Neural-network predictions for materials that may not exist:

| Formula | Functional | Free energy of segregation to grain boundaries [eV] |
|---|---|---|
| Co with La in solid solution (750 K) | ML-DFT (r2SCAN) | -1.97 |
| Ag with Mn in solid solution (750 K) | ML-DFT (r2SCAN) | -0.01 |